Estimated by a model fitted to DFT

According to ML-r2SCAN+rVV10, Pnma PtSi(100) on P63/mmc Lu(10-11) has a work of interfacial separation of 4.05 J/m².

According to ML-r2SCAN+rVV10, GeO2(01-11) [P3121] with a NbRu(101) [P4/mmm] overlayer (remark: this method failed a lab check: work of separation) has a work of interfacial separation of 3.31 J/m².

At the ML-r2SCAN+rVV10 level, Gd2BiO2(101) [I4/mmm] with a Pt2Ge(11-21) [P-62m] overlayer shows a work of interfacial separation of 1.65 J/m².

According to ML-r2SCAN+rVV10, YCo5(11-21) [P6/mmm] with a NbIr(101) [P4/mmm] overlayer has a work of interfacial separation of 4.17 J/m².